Estimates for ideal, clean interfaces

With ML-estimated r²SCAN+rVV10, we obtain for Re(0001) on WC-ended W2C(110) (ζ-Fe2N structure) (remark: this method has passed no lab check, and failed one on pairs that react) a work of separation of 5 J/m2.

Calculations on the tetragonal Ta$_2$B(101)/rhombohedral PdCoO$_2$(01$\bar{1}$2) interface with ML-estimated r²SCAN+rVV10 yield a work of separation of 3.72 J/m2.

With ML-estimated r²SCAN+rVV10, we obtain for the cubic ThRh$_3$(110)/tetragonal LaSF(001) interface (remark: this method failed a lab check: work of separation) a work of separation of 2.09 J/m2.

With ML-estimated r²SCAN+rVV10, we obtain for the hexagonal NbSi$_2$(0001)/hexagonal Ru(0001) interface a work of separation of 5.4 J/m2.

Calculations on Mg(0001) on Zr-ended ZrB2(0001) (aluminium diboride structure) with ML-estimated r²SCAN+rVV10 (remark: this method has passed no lab check, and failed one on pairs that react) yield a work of separation of 2.39 J/m2.

Calculations on the monoclinic Ni$_3$Sn$_4$(100)/cubic Ni(111) interface with ML-estimated r²SCAN+rVV10 yield a work of separation of 3.11 J/m2.

With ML-estimated r²SCAN+rVV10, we obtain for the trigonal Ta$_2$N(10$\bar{1}$0)/orthorhombic Ru$_2$Si(010) interface a work of separation of 4.38 J/m2.

Calculations on the cubic Cu(110)/tetragonal Ba$_2$PbO$_4$(001) interface with ML-estimated r²SCAN+rVV10 (remark: this method failed a lab check: work of separation) yield a work of separation of 1.36 J/m2.

Calculations on the tetragonal TiAlN$_2$(001) [rock salt (100)]/cubic HoRh(110) interface with ML-estimated r²SCAN+rVV10 yield a work of separation of 2.5 J/m2.

Calculations on the WSi-terminated W$_5$Si$_3$(110)/In(101) interface with ML-estimated r²SCAN+rVV10 (remark: this method has passed no lab check, and failed one on pairs that react) yield a work of separation of 2.55 J/m2.

Calculations on the hexagonal LaGa$_2$(10$\bar{1}$2)/tetragonal MnPt(110) interface with ML-estimated r²SCAN+rVV10 yield a work of separation of 2.78 J/m2.

Calculations on the hexagonal Lu(10$\bar{1}$0)/cubic YSe(100) interface with ML-estimated r²SCAN+rVV10 yield a work of separation of 1.55 J/m2.

With ML-estimated r²SCAN+rVV10, we obtain for CuAu(101) on NiSi2(110) (fluorite structure) (remark: this method has passed no lab check, and failed one on pairs that react) a work of separation of 2.47 J/m2.

With ML-estimated r²SCAN+rVV10, we obtain for the hexagonal Dy(10$\bar{1}$0)/cubic Ac(100) interface a work of separation of 1.53 J/m2.

Calculations on the cubic CuBr(110)/tetragonal ZnSiAs$_2$(110) interface with ML-estimated r²SCAN+rVV10 yield a work of separation of 0.9 J/m2.

With ML-estimated r²SCAN+rVV10, we obtain for the cubic LaSn$_3$(111)/cubic Co$_2$FeGa(111) interface a work of separation of 3.03 J/m2.

With ML-estimated r²SCAN+rVV10, we obtain for the rock salt-type TaN(001)/Pb(001) interface (remark: this method has passed no lab check, and failed one on pairs that react) a work of separation of 1.02 J/m2.

With ML-estimated r²SCAN+rVV10, we obtain for the trigonal Ta$_2$N(10$\bar{1}$0)/monoclinic InNbO$_4$(010) interface (remark: this method failed a lab check: work of separation) a work of separation of 3.18 J/m2.

With ML-estimated r²SCAN+rVV10, we obtain for P63/mmc Tl(10-11) on P63/mmc C(0001) a work of separation of 0.39 J/m2.

Calculations on the cubic LaRh$_2$(111)/monoclinic MoO$_2$(010) interface with ML-estimated r²SCAN+rVV10 yield a work of separation of 2.35 J/m2.

With ML-estimated r²SCAN+rVV10, we obtain for F-43m AlAs(110) on Pnma SrZrO3(001) a work of separation of 1.88 J/m2.

Calculations on the rhombohedral CaGa$_2$As$_2$(10$\bar{1}$4)/orthorhombic BaCu$_2$S$_2$(001) interface with ML-estimated r²SCAN+rVV10 yield a work of separation of 1.38 J/m2.

With ML-estimated r²SCAN+rVV10, we obtain for the cubic Mo$_3$Ge(110)/cubic TmAu(110) interface a work of separation of 3.42 J/m2.

Calculations on the hexagonal Zr(0001)/cubic C(111) interface with ML-estimated r²SCAN+rVV10 (remark: this method failed a lab check: work of separation) yield a work of separation of 5.76 J/m2.

With ML-estimated r²SCAN+rVV10, we obtain for Pnma IrSi(011) on Pnma PdGe(011) a work of separation of 3.08 J/m2.

With ML-estimated r²SCAN+rVV10, we obtain for the orthorhombic BiInO$_3$(110)/tetragonal Ba$_2$OTe(001) interface a work of separation of 0.49 J/m2.

Calculations on the hexagonal Dy(10$\bar{1}$0)/cubic ScNi$_2$(100) interface with ML-estimated r²SCAN+rVV10 yield a work of separation of 3.14 J/m2.

With ML-estimated r²SCAN+rVV10, we obtain for the cubic Rh(111)/orthorhombic Ge$_2$ON$_2$(010) interface (remark: this method failed a lab check: work of separation) a work of separation of 2.47 J/m2.

Calculations on the tetragonal Nb$_4$O$_5$(100)/trigonal Ho$_2$O$_2$Se(0001) interface with ML-estimated r²SCAN+rVV10 (remark: this method failed a lab check: work of separation) yield a work of separation of 2.32 J/m2.

Calculations on the cubic TiTc(110)/tetragonal AuBr(001) interface with ML-estimated r²SCAN+rVV10 (remark: this method failed a lab check: work of separation) yield a work of separation of 2 J/m2.

With ML-estimated r²SCAN+rVV10, we obtain for Fm-3m HgF2(111) on Cmcm DyCl3(021) a work of separation of 0.49 J/m2.

Calculations on Fm-3m TaN(100) on Pm-3m FeRh(100) with ML-estimated r²SCAN+rVV10 yield a work of separation of 3.47 J/m2.